According to ML-r2SCAN shifted to the HSE06 gap, KLi4NbO5 (space group P-1, #2) has a direct absorption onset at α = 1 μm⁻¹ of 5.90 eV. At the ML-r2SCAN shifted to the HSE06 gap level, RbPu(SO4)2 (space group P-1) shows a direct absorption onset at α = 1 μm⁻¹ of 4.25 eV. According to ML-r2SCAN+rVV10 shifted to the HSE06 gap, Na2LiInSb2 (space group Ibam, #72) has a direct absorption onset at α = 1 μm⁻¹ of 1.26 eV. According to ML-r2SCAN+U shifted to the HSE06 gap, Ca3LaFeS6O19 (space group Pmmn, #59) has a direct absorption onset at α = 1 μm⁻¹ of 3.23 eV. At the ML-r2SCAN+rVV10 shifted to the HSE06 gap level, Sr3Ca2P3 (space group P42nm) shows a direct absorption onset at α = 1 μm⁻¹ of 1.06 eV. According to ML-r2SCAN shifted to the HSE06 gap, Bi2MnGeS6 (space group R3) has a direct absorption onset at α = 1 μm⁻¹ of 1.48 eV. At the ML-r2SCAN+rVV10 shifted to the HSE06 gap level, Nd4S3Br6 (space group C2/c, #15) shows a direct absorption onset at α = 1 μm⁻¹ of 4.05 eV. According to ML-r2SCAN+rVV10 shifted to the HSE06 gap, Zn3Cd2HgAs12 (space group F222, #22) has a direct absorption onset at α = 1 μm⁻¹ of 1.17 eV. At the ML-r2SCAN+rVV10 shifted to the HSE06 gap level, As4PN3 (space group P-3m1, #164) shows a direct absorption onset at α = 1 μm⁻¹ of 1.91 eV. According to ML-r2SCAN+rVV10 shifted to the HSE06 gap, C15H13ClN2Se (space group P-1) has a direct absorption onset at α = 1 μm⁻¹ of 3.50 eV. According to ML-r2SCAN shifted to the HSE06 gap, V2MgF5 (space group C2/c, #15) has a direct absorption onset at α = 1 μm⁻¹ of 3.24 eV. According to ML-r2SCAN+U shifted to the HSE06 gap, GaWAsO6 (space group P4_2nm, #102) has a direct absorption onset at α = 1 μm⁻¹ of 3.01 eV. At the ML-r2SCAN+rVV10 shifted to the HSE06 gap level, Tl2Ag2CeSe4 (space group C2/m, #12) shows a direct absorption onset at α = 1 μm⁻¹ of 1.61 eV. According to ML-r2SCAN+U+rVV10 shifted to the HSE06 gap, NiTeI4 (space group P-1, #2) has a direct absorption onset at α = 1 μm⁻¹ of 1.89 eV. At the ML-r2SCAN+U shifted to the HSE06 gap level, MgV3O7 (space group Pnma, #62) shows a direct absorption onset at α = 1 μm⁻¹ of 3.75 eV. According to ML-r2SCAN shifted to the HSE06 gap, SrBiF7 (space group P21/m) has a direct absorption onset at α = 1 μm⁻¹ of 4.49 eV. At the ML-r2SCAN+rVV10 shifted to the HSE06 gap level, CsPdCl3 (space group C2/m, #12) shows a direct absorption onset at α = 1 μm⁻¹ of 3.49 eV. At the ML-r2SCAN+rVV10 shifted to the HSE06 gap level, K2MgBeBi2 (space group P-4m2, #115) shows a direct absorption onset at α = 1 μm⁻¹ of 1.15 eV. At the ML-r2SCAN shifted to the HSE06 gap level, HgCrO4 (space group C2/c) shows a direct absorption onset at α = 1 μm⁻¹ of 3.42 eV. At the ML-r2SCAN+rVV10 shifted to the HSE06 gap level, Si7H16N2O (space group P2_12_12, #18) shows a direct absorption onset at α = 1 μm⁻¹ of 5.44 eV. According to ML-r2SCAN shifted to the HSE06 gap, FeP26IrAu6 (space group P2_1, #4) has a direct absorption onset at α = 1 μm⁻¹ of 1.14 eV. According to ML-r2SCAN shifted to the HSE06 gap, NaSrAlH6 (space group F-43m, #216) has a direct absorption onset at α = 1 μm⁻¹ of 4.75 eV. At the ML-r2SCAN shifted to the HSE06 gap level, ScIn3AgP2O10 (space group Cmcm, #63) shows a direct absorption onset at α = 1 μm⁻¹ of 1.82 eV. According to ML-r2SCAN shifted to the HSE06 gap, K2Ti(ClO3)6 (space group R-3, #148) has a direct absorption onset at α = 1 μm⁻¹ of 4.12 eV. At the ML-r2SCAN+rVV10 shifted to the HSE06 gap level, KNa6SbBr10 (space group P-1) shows a direct absorption onset at α = 1 μm⁻¹ of 4.02 eV. According to ML-r2SCAN+U shifted to the HSE06 gap, Fe5O6(BO3) (space group Cmc21) has a direct absorption onset at α = 1 μm⁻¹ of 3.42 eV. According to ML-r2SCAN+rVV10 shifted to the HSE06 gap, Sr4AsS2Br (space group I4/mmm) has a direct absorption onset at α = 1 μm⁻¹ of 2.02 eV. At the ML-r2SCAN shifted to the HSE06 gap level, Sr2TcF8 (space group C2/m, #12) shows a direct absorption onset at α = 1 μm⁻¹ of 5.20 eV. At the ML-r2SCAN+rVV10 shifted to the HSE06 gap level, Tl2Li2PuSe4 (space group C2/m, #12) shows a direct absorption onset at α = 1 μm⁻¹ of 1.30 eV. According to ML-r2SCAN shifted to the HSE06 gap with spin–orbit coupling, TaF5 (space group I4/m, #87) has a direct absorption onset at α = 1 μm⁻¹ of 7.64 eV. According to ML-r2SCAN shifted to the HSE06 gap, K3SiF7 (space group Cm, #8) has a direct absorption onset at α = 1 μm⁻¹ of 9.01 eV. According to ML-r2SCAN+rVV10 shifted to the HSE06 gap, P2H30C30SN6O7 (space group P1, #1) has a direct absorption onset at α = 1 μm⁻¹ of 3.07 eV.